Machine-learning estimates (not first-principles results).

ML-r2SCAN with hybrid band edges run on amorphous Hf0.6La0.4O1.8 on SiGe (remark: a learned potential made the glass; this method failed a lab check) finished: conduction band offset (Hf0.6La0.4O1.8 minus SiGe) = 2.21 eV
ML-DFT (r2SCAN) run on Zn2Ge3O8 [C2/m], Ge and Zn on each other's sites, charge: 0 finished: energy cost of swapping two nearby atoms = 1.72 eV
ML-HSE06 + spin-orbit coupling run on Ga0.0625In0.9375As/Al0.1875In0.8125As interface, coherently strained to (001)-oriented InAs (remark: this method failed a lab check) finished: conduction-band offset (In0.8125Al0.1875As minus In0.9375Ga0.0625As) = 0.25 eV
ML-DFT (r2SCAN) run on Ca3Pt7Ga2 [R-3m] finished: heat of formation = -0.97 eV per atom